# Estimates from a network trained on simulations for possibly hypothetical materials

- crystalline Ti3TaN4 on amorphous Al2O3 with 2 O/nm² between them: ML-r2SCAN meta-GGA (remark: a learned potential made the glass) work per unit area to separate the interface without relaxation 2.59 J/m^2